Estimates for ideal, clean interfaces

film of orthorhombic InOF(101) on monoclinic SrBi₂O₄(100)
functional: ML-estimated r2SCAN+rVV10
work of interfacial separation: 0.49 J m-2

film of cubic TmAu(111) on hexagonal WN(0001)
functional: ML-estimated r2SCAN+rVV10
work of interfacial separation: 4.48 J m-2

film of fluorite CaF₂(110) on cubic Mg₂Sn(110)
functional: ML-estimated r2SCAN+rVV10
work of interfacial separation: 0.77 J m-2

film of TaN(112̄0) (P6̄m2) on cubic YZn(110)
functional: ML-estimated r2SCAN+rVV10
work of interfacial separation: 4.05 J m-2

film of tetragonal Ni₃P(101) on trigonal BaMg₂Bi₂(0001)
functional: ML-estimated r2SCAN+rVV10
remark: this method failed a lab check: work of separation
work of interfacial separation: 1.69 J m-2

film of tetragonal ZnF₂(100) on cubic InSb(100)
functional: ML-estimated r2SCAN+rVV10
work of interfacial separation: 0.55 J m-2

film of hexagonal LaZn₅(0001) on cubic Li₂AgSb(110)
functional: ML-estimated r2SCAN+rVV10
remark: this method failed a lab check: work of separation
work of interfacial separation: 1.64 J m-2

film of TaN(112̄0) (P6̄2m) on orthorhombic FeAl₃Si₂(100)
functional: ML-estimated r2SCAN+rVV10
work of interfacial separation: 2.17 J m-2

film of fcc Rh(110) on cubic Si(111)
functional: ML-estimated r2SCAN+rVV10
remark: this method failed a lab check: work of separation
work of interfacial separation: 5.09 J m-2

film of orthorhombic Pd₃S(001) on trigonal Hf₂N₂S(011̄1)
functional: ML-estimated r2SCAN+rVV10
remark: this method failed a lab check: work of separation
work of interfacial separation: 1.6 J m-2

film of C49 ZrSi₂(021) on hexagonal Ho(101̄0)
functional: ML-estimated r2SCAN+rVV10
work of interfacial separation: 3.16 J m-2

film of α-Ga(111) on hexagonal Co(0001)
functional: ML-estimated r2SCAN+rVV10
work of interfacial separation: 3.22 J m-2

film of orthorhombic V₃B₄(001) on bcc Li(111)
functional: ML-estimated r2SCAN+rVV10
work of interfacial separation: 2.25 J m-2

film of α-Ge₃N₄(101̄0) on perovskite LaLuO₃(100)
functional: ML-estimated r2SCAN+rVV10
work of interfacial separation: 2.26 J m-2

film of fcc Ag(111) on TiSi₂(010) (Cmcm)
functional: ML-estimated r2SCAN+rVV10
work of interfacial separation: 2.31 J m-2

film of cubic LuMg(110) on bcc W(100)
functional: ML-estimated r2SCAN+rVV10
work of interfacial separation: 4.23 J m-2

Pm-3m HoHg(110) on Cmcm CaPtO3(010)
functional: ML-estimated r2SCAN+rVV10
remark: this method failed a lab check: work of separation
work of interfacial separation: 4.64 J m-2

Ca(111) on top of Li₂O(111)
functional: ML-estimated r2SCAN+rVV10
remark: this method failed a lab check: a work of adhesion's change between two substrates
work of separation (WoS): 0.36 J m-2

film of oP₁₀-CrB₄(100) on cubic InAs(110)
functional: ML-estimated r2SCAN+rVV10
remark: this method failed a lab check: work of separation
work of interfacial separation: 2.2 J m-2

film of α2-Ti₃Al(101̄0) on hexagonal MoSe₂(0001)
functional: ML-estimated r2SCAN+rVV10
remark: this method failed a lab check: work of separation
work of interfacial separation: 1.59 J m-2

Pm-3m MgAg(110) on C2/m TaAs2(20-1)
functional: ML-estimated r2SCAN+rVV10
work of interfacial separation: 2.01 J m-2

Pb(001) on top of N-terminated Ta₂N(0001)
functional: ML-estimated r2SCAN+rVV10
remark: this method has passed no lab check, and failed one on pairs that react
work of separation (WoS): 0.8 J m-2

Zr(0001) on top of HfGeO₄(001)
functional: ML-estimated r2SCAN+rVV10
remark: this method failed a lab check: a work of adhesion's change between two substrates
work of separation (WoS): 3.86 J m-2

La(111) on top of LiTaO₃(112̄0)
functional: ML-estimated r2SCAN+rVV10
remark: this method failed a lab check: a work of adhesion's change between two substrates
work of separation (WoS): 1.8 J m-2

film of cubic ZrMo₂(100) on hexagonal Cd(101̄0)
functional: ML-estimated r2SCAN+rVV10
work of interfacial separation: 3.02 J m-2

Y(0001) on top of B-terminated VB₂(0001)
functional: ML-estimated r2SCAN+rVV10
remark: this method has passed no lab check, and failed one on pairs that react
work of separation (WoS): 4.74 J m-2

C2/m Pt3Si(10-1) on Pnma La2TiO5(001)
functional: ML-estimated r2SCAN+rVV10
remark: this method failed a lab check: work of separation
work of interfacial separation: 1.94 J m-2

Ce(001) on top of Al-terminated Ti₃AlC₂(0001)
functional: ML-estimated r2SCAN+rVV10
remark: this method has passed no lab check, and failed one on pairs that react
work of separation (WoS): 2.56 J m-2

Fm-3m Tl2PtCl6(111) on R-3m Ba3Nb2O8(0001)
functional: ML-estimated r2SCAN+rVV10
work of interfacial separation: 0.4 J m-2

CoAl(110) on top of V-terminated SrVO₃(001)
functional: ML-estimated r2SCAN+rVV10
remark: this method has passed no lab check, and failed one on pairs that react
work of separation (WoS): 1.64 J m-2

film of kesterite Cu₂ZnSnS₄(001) on cubic RuS₂(100)
functional: ML-estimated r2SCAN+rVV10
work of interfacial separation: 1.21 J m-2

film of fcc Ag(100) on tetragonal PdHg(110)
functional: ML-estimated r2SCAN+rVV10
work of interfacial separation: 2.04 J m-2